Learned estimates of DFT results for real and hypothetical materials.

Q: What does ML-r2SCAN+rVV10 give for Ga(010) bonded to anti-rutile-type Ti2N(111) (remark: this method failed a lab check)?
A: The work of separation is 2.2 J/m2.

Q: What does ML-PBEsol give for SrTa3O4 [I4/mcm]?
A: The shear modulus is 113 GPa.

Task: estimate the ML-r2SCAN+rVV10 result for ZrAl3(001)/ZrMo2(100) (remark: this method failed a lab check).
Answer: work of separation 4.3 J/m2

Task: estimate the ML-r2SCAN+rVV10 with HSE06 band edges result for the Mg3Sb2(10-11)/RbBr(100) heterointerface.
Answer: barrier height for holes going from Mg3Sb2 to RbBr 4.1 eV

Task: estimate the ML-r²SCAN result for YRh on Si(001).
Answer: interface energy per unit area -0.3 J/m2

Task: estimate the ML-r2SCAN+rVV10 result for CuSb2H6I [No. 15] (remark: without LO-TO splitting).
Answer: highest optical phonon frequency at Γ 2297 1/cm

Task: estimate the ML-HSE06 result for ZrCaSr2O6 [No. 123].
Answer: estimated E_g 2.0 eV

Q: What does an ML model of a learned potential give for amorphous Si46Y28Al26 oxide?
A: The density is 3.3 g cm⁻³.

Q: What does ML-HSE06 give for Sn11MnPb4Te16 [No. 8]?
A: The ε_inf is 25.

Q: What does ML-r²SCAN give for AgLi2Cl3 [No. 44]?
A: The hole eff. mass is 2.3 m₀.

Q: What does ML-r2SCAN+rVV10 give for silicon aluminum calcium oxide glass (Si0.58Al0.35Ca0.07O1.755) (remark: a learned potential made the glass)?
A: The density is 2.5 g cm⁻³.

Q: What does ML-RPBE give for a (10-12) slab of Pd6C [No. 163]?
A: The *OH adsorption energy ΔE from RPBE is 0.2 eV.

Task: estimate the ML-HSE06 result for Si33.1Al2.9O51.2N12.8 glass (remark: a learned potential made the glass).
Answer: estimated E_gap (incl. tail states) 5.0 eV

Q: What does ML-r²SCAN give for CsGaSe2O6 [No. 12]?
A: The ΔH_f is -1.4 eV atom⁻¹.

Task: estimate the ML-r²SCAN result for strontium germanium oxide glass (Sr0.55Ge0.45O1.45) (remark: a learned potential made the glass).
Answer: ΔE_f -2.7 eV atom⁻¹

Q: What does ML-HSE06 give for a (010) slab of Lu6Ra3Se2O18 [No. 2] (from the bulk band edges)?
A: The E_vac − E_VBM is 5.6 eV.

Task: estimate the ML-r2SCAN with HSE06 band edges result for N at the O position in SiO2 [No. 20] (remark: further charges may be stable).
Answer: ε(0/-1) − E_v 3.8 eV

Q: What does ML-r2SCAN with HSE06 band edges give for H at an interstitial site in wurtzstannite ZnCu2SiSe4 (in the growth that favours it most) (remark: further charges may be stable)?
A: The formation energy with the Fermi level at midgap is 1.8 eV.

Task: estimate the ML-r2SCAN+rVV10 result for C10H13BrO2 [P21].
Answer: hole eff. mass 9 m₀

Q: What does ML-HSE06 give for BaZnIrO5 [C2/c]?
A: The estimated E_g is 1.5 eV.

Q: What does ML-r²SCAN give for the (211) surface of Li2RhBi [F-43m]?
A: The vacuum work function is 3.7 eV.

Task: estimate the ML-r2SCAN+U+rVV10 on a learned potential's paths result for Rb migration by the vacancy mechanism in RbMn2Cl5 [Cmcm] (charge: 1, path: the easiest).
Answer: diffusion energy barrier 0.7 eV

Q: What does ML-LDA give for a (101) slab of Y4GePS2 [No. 10]?
A: The vacuum work function is 3.2 eV.

Task: estimate the ML-r²SCAN result for Ga2NiTa3N [No. 227].
Answer: plasma frequency ω_p 2.1 eV